We used a machine-learned model to estimate what the named method would give for every value below; these are not calculations or measurements. Some random noise has been added.

According to estimated HSE06, the pair stabilization energy (energy saved by combining two neutral defects into a neutral complex) for a complex of the Li interstitial and substitutional P on the Ge site at nearest-neighbour separation in germanium equals 0.33 eV.
Based on estimated r2SCAN, the dopant segregation energy (best interface site relative to the semiconductor interior, negative if the interface is preferred) for interstitial Co at the junction of Sb (arsenic type) and Ge(110) (remark: an idealized interface) is estimated at -1.1 eV.
For the RuAl(110)/Sr-ended orthorhombic perovskite-type SrZrO3(101) interface with 4.5 Ti atoms per square nanometre (remark: this method failed a lab check: a work of adhesion's change between two substrates), the estimated r2SCAN+rVV10 work of separation (relaxed separated slabs minus the joined interface, per unit area, with the impurity on its preferred side) is 2.2 J/m².
[estimated r2SCAN] The solute segregation energy (energy with the dopant at its preferred interface site less that with it in the semiconductor) for an interstitial Hf atom at the interface between Ti2In5 (relaxed from COD 7222709) and Si(001) (remark: an idealized interface) is about -2.7 eV.
Density functional theory with estimated r2SCAN+rVV10 puts the interfacial work of separation (both surfaces relaxed, impurity retained by the one that binds it more strongly) for NiAl(110) on rock salt-type ZrC(001) with F at a coverage of 0.25 ML between them (remark: this method has passed no lab check, and failed one on pairs that react) at 1.31 J/m2.
The estimated HSE06 prediction for the binding energy (drop in energy from two distant neutral defects to one neutral pair) of a single N interstitial directly beside the F_i defect in germanium is 2.0 eV.
The estimated HSE06 prediction for the binding energy (drop in energy from two distant neutral defects to one neutral pair) of the nearest-neighbour configuration of substitutional Bi on the Ge site and the N_Si substitutional defect in SiGe, ordered as zinc blende (the real alloy is random) is 1.7 eV.
Within estimated HSE06, the binding energy (cost of moving the two defects far apart, all species neutral) for Cu on the Mo sublattice paired with B at an interstitial site at nearest-neighbour distance in MoS2 (P63/mmc) comes to 3.3 eV.
The pair binding energy for one S atom in an interstitial position and Ca occupying one Zn site in adjacent positions in the InGaZnO4 lattice (remark: all defects neutral), according to estimated HSE06, is about 0.5 eV.
According to estimated HSE06, the pair binding energy (energy of the isolated neutral defects minus that of the neutral pair) for a pair of adjacent defects in GeO2 (P42/mnm) comprising interstitial vanadium and Zr at an interstitial site equals 0.1 eV.
The relaxed work of separation (cost per unit area of detaching the film, with the impurity on the more favourable face) obtained with estimated r2SCAN+rVV10 for an overlayer of Cu3Au(111) on SrO(001) (rock salt structure) with 10.6 atoms of B per square nanometre at the buried interface (remark: this method failed a lab check: a work of adhesion's change between two substrates) is 1.8 J/m2.
